Rough figures, taken from calculations and perturbed at random

zinc blende ZnTe (#216), migration of the F interstitial, singly negative by approximate r²SCAN -> migration barrier for 3D diffusion 1.29 eV